Sb in Co at 750 K by ML-r²SCAN -> ΔG_seg (bulk → GB) -0.67 eV
Si impurity in Ni at T = 650 K by ML-r²SCAN -> ΔG_seg (bulk → GB) -0.40 eV
Co impurity in Ru at T = 450 K by ML-r²SCAN -> ΔG_seg (bulk → GB) -0.33 eV
Se impurity in Al at T = 900 K by ML-r²SCAN -> ΔG_seg (bulk → GB) -0.87 eV
Sc impurity in Cu at T = 800 K by ML-r²SCAN -> ΔG_seg (bulk → GB) -0.79 eV
Ni impurity in Ir at T = 400 K by ML-r²SCAN -> ΔG_seg (bulk → GB) -0.23 eV
Rh impurity in Cu at T = 450 K by ML-r²SCAN -> ΔG_seg (bulk → GB) -0.13 eV
Br impurity in Ru at T = 400 K by ML-r²SCAN -> ΔG_seg (bulk → GB) -1.63 eV
Ni impurity in Au at T = 700 K by ML-r²SCAN -> ΔG_seg (bulk → GB) -0.17 eV
Be in Ti at 750 K by ML-r²SCAN -> ΔG_seg (bulk → GB) -0.38 eV
Si impurity in Ni at T = 600 K by ML-r²SCAN -> ΔG_seg (bulk → GB) -0.40 eV
Mn impurity in Ir at T = 700 K by ML-r²SCAN -> ΔG_seg (bulk → GB) -0.15 eV